Calculated results with some random noise added

Crystal; Symmetry; System; Functional; Remark; Result
ordered Hf0.5Zr0.5O2; Pc, No. 7; pair made of fluorine at the oxygen position and silicon at the hafnium position, ordered alloy structure; approximate DFT-HSE06; -; binding energy of the complex ((F_{O}–Si_{Hf})⁺¹ formed from F_{O}⁺¹ + Si_{Hf}⁰, isolated defects minus complex) 0.76 eV
zinc-blende InP; F-43m; Be on In's site next to Mg on In's site; approximate DFT-HSE06; -; ε(-2/0) − E_v -0.14 eV
baddeleyite-type HfO2; -; pair made of lanthanum at the hafnium position and sulfur at the oxygen position; approximate DFT-HSE06; "the host may rearrange around La_Hf–S_O(+7); La_Hf–S_O(+7) may not be converged; La_Hf–S_O(+5) may not be converged; the host may rearrange around La_Hf–S_O(+5); a level of La_Hf–S_O may be missing"; E_c − ε(+5/+7) 5.83 eV
zinc-blende GaAs; F-43m, No. 216; pair made of tellurium at the arsenic position and interstitial hydrogen; approximate DFT-HSE06; -; binding energy of the complex ((Te_{As}–H_{i})⁰ formed from Te_{As}⁺¹ + H_{i}⁻¹, isolated defects minus complex) 0.92 eV
wurtzite GaN; P63mc; B on Ga's site next to Zn on Ga's site; approximate DFT-HSE06; -; binding energy of the complex ((B_{Ga}–Zn_{Ga})⁰ formed from B_{Ga}⁰ + Zn_{Ga}⁰, isolated defects minus complex) 0.54 eV
cubic Y2O3; Ia-3; Ge on Y's site next to interstitial H; approximate DFT-HSE06; -; ε(-2/0) − E_v 3.74 eV
4H-SiC; P6_3mc, No. 186; pair made of magnesium at the silicon position and oxygen at the carbon position; approximate DFT-HSE06; at or just beyond a band edge in HSE06; ε(+1/+2) − E_v -0.2 eV
alpha-quartz SiO2; P3221; Al on Si's site next to Al on Si's site; approximate DFT-HSE06; -; binding energy of the complex (neutral pair from neutral constituents, isolated defects minus complex) 0.21 eV
c-Si; -; pair made of germanium on a lattice site and sulfur on a lattice site; approximate DFT-HSE06; -; binding energy of the complex (neutral pair from neutral constituents, isolated defects minus complex) 0.38 eV
ZnGaInO4; P2/m, No. 10; pair made of gallium on the zinc site and an indium monovacancy, ordered alloy structure; approximate DFT-HSE06; Ga_Zn–v_In can rearrange into a lower defect; binding energy of the complex ((Ga_{Zn}–V_{In})⁻¹ formed from Ga_{Zn}⁺¹ + V_{In}⁻², isolated defects minus complex) 0.73 eV
tetragonal TiSrO3; -; pair made of magnesium at the titanium position and magnesium at the titanium position; approximate DFT-HSE06; "sensitive to the host's soft mode; the perfect host can distort, which the reference lacks; the host may rearrange around Mg_Ti–Mg_Ti(-2)"; ε(-4/-2) − E_v 1.37 eV
zincite (ZnO); -; pair made of fluorine at the oxygen position and a zinc monovacancy; approximate DFT-HSE06; -; binding energy of the complex ((F_{O}–V_{Zn})⁻¹ formed from F_{O}⁺¹ + V_{Zn}⁻², isolated defects minus complex) 1.81 eV
β-Ga2O3; -; chromium diffusing interstitially, +3 charge state, unpaired electrons: 3; approximate DFT-r2SCAN; "In r2SCAN a form with the displaced host atom further from the guest, or the host further rearranged, lies up to 0.3 eV below the lowest compact form; By the program's test, r2SCAN's top is a crossing of two electronic states, and not a smooth saddle"; E_m along [0 0 1] 1.51 eV
rhombohedral YOF; -; carbon diffusing interstitially, +4 charge state; approximate DFT-r2SCAN; "In r2SCAN a form with the displaced host atom further from the guest, or the host further rearranged, lies up to 0.2 eV below the lowest compact form; In r2SCAN the search met a form with two or more host atoms on other elements' sites, 1.8 eV under the path's top"; migration barrier within the (0 0 1) plane 1.73 eV
monoclinic ZrO2; P21/c; Nb on Zr's site next to a vacancy of O; approximate DFT-HSE06; -; ε(-3/-2) − E_v 5.5 eV
h-BN; P6_3/mmc, No. 194; pair made of boron on the nitrogen site and magnesium at the boron position; approximate DFT-HSE06; -; ε(0/+1) − E_v 2.43 eV